Estimated by a model fitted to DFT

compound	system	theory	energy barrier for diffusion (excluding formation) [eV]
4H-SiC	C-site F with an adjacent C vacancy [+1]	ML-r2SCAN	3.65